# Neural-network predictions (not calculations)

ML-DFT (r2SCAN) run on cubic Al7Li3 [Im-3m], (100) face finished: vacuum work function = 3.8 eV
ML-r2SCAN+rVV10 run on RbTlF4 [P212121] (remark: without LO-TO splitting) finished: highest Γ-point phonon frequency = 490 cm^-1
ML-r2SCAN+rVV10 run on TaC(110) with a Mo(110) overlayer (remark: this method failed a lab check) finished: work of separation W_sep = 5.2 J/m2
ML-r2SCAN+rVV10 with HSE06 band edges run on rhombohedral Bi3Se4(0001) deposited on zinc-blende SiSn(110) (remark: this method failed a lab check) finished: n-SBH = 0.5 eV